Estimates for ideal, clean interfaces

cubic ScPt3(100) on orthorhombic BaPd(010) was studied in estimated r2SCAN+rVV10, where its ideal work of separation equals 2.06 J/m².